Approximate values: calculated results with some random noise added.

Modelling migration of the germanium interstitial in ZrHfO4 (Pc, no. 7, ordered ferroelectric, charge state 0) with approximate r2SCAN meta-GGA, one finds that the upper bound on the migration barrier (within the (0 1 0) plane) is 2.1 eV.
Here the upper bound on the migration barrier (in all three dimensions) for the sulfur–vacancy pair moving on the oxygen sublattice in GeO2 (P3_121, no. 152, α-quartz, charge state +2) is given by approximate r2SCAN meta-GGA as about 2.93 eV.
Entry for He migration by the interstitial mechanism in Si2N2O (Cmc21, orthorhombic, charge 0): approximate r2SCAN meta-GGA upper bound on the migration barrier (within the (1 0 0) plane) = 2.17 eV.
The table lists the approximate r2SCAN meta-GGA upper bound on the migration barrier (within the (1 0 0) plane) for the hafnium–vacancy pair moving on the aluminum sublattice in Al2O3 (C2/m, no. 12, θ-phase, charge state -2) as 2.88 eV.
The approximate r2SCAN meta-GGA data give the upper bound on the migration barrier (in all three dimensions) for the aluminum–vacancy pair moving on the hafnium sublattice in HfO2 (P2_1/c, no. 14, monoclinic, charge state -5) (remark: The guest and the vacancy have formal charges of one sign, so they may repel, and be kept together only by the definition) as about 3.36 eV.
Based on approximate r2SCAN meta-GGA, the upper bound on the migration barrier (in all three dimensions) for migration of the sulfur interstitial in Al2O3 (C2/m, no. 12, θ-phase, charge state 0) is estimated at about 3.18 eV.
